| formula | theory | remark | ΔEv (first layer relative to the second layer) [eV] |
|---|---|---|---|
| Al0.8125Ga0.1875As0.0625Sb0.9375/GaSb heterojunction, coherently strained to (110)-oriented Al0.125Ga0.875Sb | ML-HSE06 + spin-orbit coupling | this method failed a lab check | -0.40 |